A fitted model's guesses for real and hypothetical materials.

1. monoclinic CaCu2P2S6 (space group C2/c): ML-r²SCAN+rVV10 second-order elastic constant C44 12 GPa
2. monoclinic Be2Ge2As3Sb (space group C2): ML-r2SCAN second-order elastic constant C44 63 GPa
3. Cd8Si2Te11S (space group C2/m): ML-r²SCAN+rVV10 second-order elastic constant C44 14 GPa
4. Sr6Ba7 (space group R-3m): ML-r2SCAN second-order elastic constant C44 5 GPa
5. rhombohedral InNaSe2 (space group R-3m): ML-r2SCAN second-order elastic constant C44 23 GPa
6. trigonal Pu5S4 (space group P-3): ML-r2SCAN second-order elastic constant C44 52 GPa
7. cubic V6SiAs (space group Pm-3): ML-r2SCAN second-order elastic constant C44 94 GPa
8. tetragonal In2Ru3Hf2 (space group I4/mmm): ML-r2SCAN second-order elastic constant C44 81 GPa
9. MgSc2Si2O8 (space group P21/c): ML-r2SCAN second-order elastic constant C44 70 GPa
10. trigonal ZnPd6Sr2 (space group P-3m1): ML-r2SCAN second-order elastic constant C44 31 GPa
11. monoclinic Pt6Ir2Bi6La9 (space group Pm): ML-r2SCAN second-order elastic constant C44 35 GPa
12. Zr6Ni13TeP11 (space group P42/mnm): ML-r2SCAN second-order elastic constant C44 77 GPa
13. orthorhombic CdLa2O (space group Cmcm): ML-r2SCAN second-order elastic constant C44 25 GPa
14. tetragonal BaC2Mg3 (space group P4/mmm): ML-r2SCAN second-order elastic constant C44 24 GPa
15. monoclinic Cd2Cu2TeSe3 (space group Cm): ML-r²SCAN+rVV10 second-order elastic constant C44 14 GPa
16. MgCu2Ga (space group P63/mmc): ML-r2SCAN second-order elastic constant C44 51 GPa
17. orthorhombic Au4Mn8Ba15S33 (space group Pmn2_1): ML-r²SCAN+rVV10 second-order elastic constant C44 18 GPa
18. monoclinic Rh8Pt2In6Ta2Ba3 (space group P2_1/c): ML-r2SCAN second-order elastic constant C44 35 GPa
19. tetragonal AuCu6Rh (space group P4/mmm): ML-r2SCAN second-order elastic constant C44 88 GPa
20. orthorhombic TlNa2BO3 (space group Pmmn): ML-r2SCAN second-order elastic constant C44 16 GPa
21. monoclinic W3Co4Ga5Ti4 (space group P2/m): ML-r2SCAN second-order elastic constant C44 94 GPa
22. Y6PtSe2S3 (space group C2/m): ML-r2SCAN second-order elastic constant C44 65 GPa
23. Zr2TaGa6Co7 (space group F-43m): ML-r2SCAN second-order elastic constant C44 86 GPa
24. tetragonal PdIrMg4 (space group I422): ML-r2SCAN second-order elastic constant C44 41 GPa